Approximate values from a learned model for known or invented materials (not calculations)

[ML-r2SCAN with hybrid band edges] a-Hf0.6Zr0.4O2 on InGaSb2 (remark: a learned potential made the glass; this method failed a lab check): CBO (barrier for electrons) = 2.70 eV
[ML-r2SCAN with hybrid band edges] amorphous Dy0.6Pr0.4O1.5 on 4H-SiC (remark: a learned potential made the glass; this method failed a lab check; 4f levels left out): CBO (barrier for electrons) = -0.20 eV
[ML-r2SCAN with hybrid band edges] a-Al0.9Ga0.1O1.5 on InGaAs2 (remark: a learned potential made the glass; this method failed a lab check): CBO (barrier for electrons) = 2.68 eV
[ML-r2SCAN with hybrid band edges] a-Zr0.9Al0.1O1.19N0.51 on 4H-SiC (remark: a learned potential made the glass; this method failed a lab check): CBO (barrier for electrons) = -0.26 eV
[ML-r2SCAN with hybrid band edges] amorphous Hf0.8Ho0.2O1.63N0.18 on SiGe (remark: a learned potential made the glass; this method failed a lab check; 4f levels left out): CBO (barrier for electrons) = 1.88 eV
[ML-r2SCAN with hybrid band edges] a-Al0.7Sn0.3O1.2N0.3 on single-layer WSe2 (remark: a learned potential made the glass; this method failed a lab check): CBO (barrier for electrons) = -0.33 eV
[ML-r2SCAN with hybrid band edges] amorphous Nb0.5Sc0.5O1.22N0.52 on Si (remark: a learned potential made the glass; this method failed a lab check): CBO (barrier for electrons) = 0.13 eV
[ML-r2SCAN with hybrid band edges] amorphous Hf0.7Ge0.3O2 on monolayer WSe2 (remark: a learned potential made the glass; this method failed a lab check): CBO (barrier for electrons) = 1.05 eV
[ML-r2SCAN with hybrid band edges] a-Si0.9Sc0.1O1.95 on 4H-SiC (remark: a learned potential made the glass; this method failed a lab check): CBO (barrier for electrons) = 2.94 eV
[ML-r2SCAN with hybrid band edges] a-Si0.5Sm0.5O1.27N0.32 on GaN (remark: a learned potential made the glass; this method failed a lab check; 4f levels left out): CBO (barrier for electrons) = 2.23 eV
[ML-r2SCAN with hybrid band edges] a-Nd2O3 on InAlAs2 (remark: a learned potential made the glass; this method failed a lab check; 4f levels left out): CBO (barrier for electrons) = 1.54 eV
[ML-r2SCAN with hybrid band edges] a-Sn0.8Zr0.2O2 on 4H-SiC (remark: a learned potential made the glass; this method failed a lab check): CBO (barrier for electrons) = -1.57 eV
[ML-r2SCAN with hybrid band edges] a-Ta0.9Ge0.1O2.45 on Ge (remark: a learned potential made the glass; this method failed a lab check): CBO (barrier for electrons) = 1.61 eV
[ML-r2SCAN with hybrid band edges] a-Ta0.6Si0.4O2.3 on single-layer MoS2 (remark: a learned potential made the glass; this method failed a lab check): CBO (barrier for electrons) = 1.33 eV
[ML-r2SCAN with hybrid band edges] a-BeSiO3 on InAs (remark: a learned potential made the glass; this method failed a lab check): CBO (barrier for electrons) = 5.00 eV
[ML-r2SCAN with hybrid band edges] a-Dy0.7Ta0.3O1.54N0.17 on 4H-SiC (remark: a learned potential made the glass; this method failed a lab check; 4f levels left out): CBO (barrier for electrons) = 0.11 eV
[ML-r2SCAN with hybrid band edges] a-Ti0.7Sc0.3O1.85 on 4H-SiC (remark: a learned potential made the glass; this method failed a lab check): CBO (barrier for electrons) = -0.32 eV
[ML-r2SCAN with hybrid band edges] amorphous Zr0.7Er0.3O1.85 on GaN (remark: a learned potential made the glass; this method failed a lab check; 4f levels left out): CBO (barrier for electrons) = 1.41 eV
[ML-r2SCAN with hybrid band edges] amorphous Nb0.7Ga0.3O2.2 on 4H-SiC (remark: a learned potential made the glass; this method failed a lab check): CBO (barrier for electrons) = -0.02 eV
[ML-r2SCAN with hybrid band edges] a-Si0.9In0.1O1.95 on single-layer WS2 (remark: a learned potential made the glass; this method failed a lab check): CBO (barrier for electrons) = 1.69 eV
[ML-r2SCAN with hybrid band edges] a-Zr0.8Ga0.2O1.9 on GaN (remark: a learned potential made the glass; this method failed a lab check): CBO (barrier for electrons) = 1.41 eV
[ML-r2SCAN with hybrid band edges] a-Ti0.7Si0.3O2 on GaN (remark: a learned potential made the glass; this method failed a lab check): CBO (barrier for electrons) = 1.21 eV
[ML-r2SCAN with hybrid band edges] a-La0.6Ti0.4S1.7 on 4H-SiC (remark: a learned potential made the glass; this method failed a lab check): CBO (barrier for electrons) = 0.02 eV
[ML-r2SCAN with hybrid band edges] amorphous Ga0.8Ti0.2O1.16N0.29 on 4H-SiC (remark: a learned potential made the glass; this method failed a lab check): CBO (barrier for electrons) = -0.54 eV
[ML-r2SCAN with hybrid band edges] a-Al0.7Zr0.3ON0.43 on 4H-SiC (remark: a learned potential made the glass; this method failed a lab check): CBO (barrier for electrons) = 0.40 eV
[ML-r2SCAN with hybrid band edges] amorphous Sr0.6Ta0.4O1.6 on GaN (remark: a learned potential made the glass; this method failed a lab check): CBO (barrier for electrons) = 1.82 eV
[ML-r2SCAN with hybrid band edges] a-B2O3 on Ge (remark: a learned potential made the glass; this method failed a lab check): CBO (barrier for electrons) = 4.88 eV
[ML-r2SCAN with hybrid band edges] a-AlNO3 on GaN (remark: a learned potential made the glass; this method failed a lab check): CBO (barrier for electrons) = 2.58 eV
[ML-r2SCAN with hybrid band edges] amorphous Zr0.9Hf0.1O2 on 3C-SiC (remark: a learned potential made the glass; this method failed a lab check): CBO (barrier for electrons) = 1.94 eV
[ML-r2SCAN with hybrid band edges] a-Ho0.9Ta0.1O1.6 on 4H-SiC (remark: a learned potential made the glass; this method failed a lab check; 4f levels left out): CBO (barrier for electrons) = 0.05 eV
[ML-r2SCAN with hybrid band edges] amorphous Hf0.9Al0.1O1.19N0.51 on GaN (remark: a learned potential made the glass; this method failed a lab check): CBO (barrier for electrons) = 1.17 eV
[ML-r2SCAN with hybrid band edges] a-Ta2O5 on InGaAs2 (remark: a learned potential made the glass; this method failed a lab check): CBO (barrier for electrons) = 2.01 eV